Machine-learning estimates, not calculations

wurtzite GaN in P63mc, Cl on the N sublattice next to a single N vacancy by ML-estimated HSE06 → complex binding energy for total charge +1 1.31 eV